Estimates, from a fitted model

# ML-estimated Debye temperature θ_D [K]; ML-estimated formation enthalpy [eV atom⁻¹]
Re$_{0.82}$Ru$_{0.18}$ 419 -0.09
LaCa$_{0.3}$Ba$_{0.7}$PdO$_{4}$ 361 -2.6
TlYbGe$_{4}$ 206 -0.28
Sc$_{2}$InAu$_{2}$ 241 -0.78
YMo$_{6}$Sn$_{6}$ 371 -0.15
Mo$_{4}$ReO$_{3}$ 399 -1.0
monoclinic VAgSeO$_{5}$ (space group P2$_{1}$/c, monoclinic) 284 -1.4
Zn$_{2}$GeSe$_{4}$ 251 -0.64
Nb$_{0.5}$Si$_{2}$W$_{0.5}$ 638 -0.44
Mg$_{2}$MnSr$_{2}$P$_{2}$O$_{2}$ 353 -1.9
Mg$_{2}$NiAsO$_{6}$ 610 -2.2
NiCuGe (space group F-43m) 337 -0.19
Nb$_{0.97}$Sb$_{0.03}$Se$_{2}$ 226 -1.0
TmS$_{3}$Al$_{7}$ 388 -0.72
Sr$_{3}$As$_{2}$(SiO$_{4}$)$_{3}$ 421 -2.9
InSbTe 166 -0.27